Estimated by a model fitted to DFT

Within ML-estimated r2SCAN+rVV10, Mg(0001) on HfC(110) (rock salt structure) (remark: this method has passed no lab check, and failed one on pairs that react) is found to have a work of separation (WoS) of 3 J m⁻².